# Estimates from a network trained on simulations for real and hypothetical materials

| Formula | Symmetry | System | Functional | Remark | Result |
|---|---|---|---|---|---|
| Lu2TeS2 | I41md | - | ML-r2SCAN+rVV10 and r2SCAN | - | largest shear d 4.7 pC/N |
| MnTaPo4 | Pmn21 | - | ML-r2SCAN+rVV10 | - | universal anisotropy index 2.53 |
| Mg2PN3 | Cmc21 | H_i center, growth conditions giving the lowest defect formation energy | ML-r2SCAN with HSE06 band edges | further charges may be stable | formation energy with Fermi level at valence band top (charge +1) -0.29 eV |
| InTeF | P21/m | - | ML-r2SCAN+rVV10 shifted to the HSE06 gap | - | refractive index at 589 nm (along c) 2.93 |